Estimated by a model fitted to DFT

At the ML-r2SCAN+rVV10 level, orthorhombic PtSi (100) on top of hexagonal Tm (0001) shows a work per unit area to separate the interface into two free surfaces of 4.27 J/m². At the ML-r2SCAN+rVV10 level, Fm-3m Au(111) on I41/amd Sn(110) shows a work per unit area to separate the interface into two free surfaces of 1.81 J/m². At the ML-r2SCAN+rVV10 level, tetragonal MgF₂ (110) on top of trigonal CuScS₂ (11-20) shows a work per unit area to separate the interface into two free surfaces of 1.06 J/m². At the ML-r2SCAN+rVV10 level, tetragonal Ta₂Si (101) on top of cubic V₃Sn (100) shows a work per unit area to separate the interface into two free surfaces of 4.6 J/m². According to ML-r2SCAN+rVV10, Ir(111) on Ni2Si(100) (Co2Si structure) (remark: this method has passed no lab check, and failed one on pairs that react) has a reversible work per unit area to separate the interface into two free surfaces of 4.24 J/m². At the ML-r2SCAN+rVV10 level, cubic VH₂ (111) on top of 3C-Ag (110) shows a work per unit area to separate the interface into two free surfaces of 1.56 J/m². At the ML-r2SCAN+rVV10 level, trigonal Sc₂C (01-11) on top of cubic V₃Si (100) shows a work per unit area to separate the interface into two free surfaces of 3.13 J/m². At the ML-r2SCAN+rVV10 level, Pm-3m ScRh3(110) on P4/mmm TiAlN2(001) [rock salt (100)] shows a work per unit area to separate the interface into two free surfaces of 3.46 J/m². At the ML-r2SCAN+rVV10 level, orthorhombic Cu₂SnTe₃ (010) on top of hexagonal Nb₂GaC (0001) shows a work per unit area to separate the interface into two free surfaces of 2.54 J/m². At the ML-r2SCAN+rVV10 level, Fm-3m Al(100) on Pnma Ni2Si(100) shows a work per unit area to separate the interface into two free surfaces of 3.58 J/m². According to ML-r2SCAN+rVV10, Pm-3m ScF3(110) on Ibam SiS2(010) has a work per unit area to separate the interface into two free surfaces of 0.21 J/m². At the ML-r2SCAN+rVV10 level, cubic Laves phase NdMg₂ (111) on top of hexagonal Ti₂GaC (0001) shows a work per unit area to separate the interface into two free surfaces of 2.88 J/m².